Machine-learning estimates for possibly hypothetical materials (not first-principles results)

* triclinic Ag₁₀Si₄O₁₃ (P1̄), point defect Hᵢ: ML-DFT-HSE06 (remark: further charges may be stable) transition level above valence band (+1/0) 1.61 eV
* rhombohedral Zn₂SeS (R3m), point defect Pm_Zn: ML-r2SCAN with HSE06 band edges (remark: further charges may be stable; 4f levels left out) transition level above valence band (+1/0) 2.61 eV
* monoclinic Sr(SCN)₂ (C2/c), point defect Hᵢ: ML-r2SCAN with HSE06 band edges (remark: further charges may be stable) transition level above valence band (+1/0) 2.36 eV
* tetragonal BiAl₂Se₄ (P4/nnc), point defect S_Se: ML-DFT-HSE06 (remark: further charges may be stable) transition level above valence band (+1/0) 0.21 eV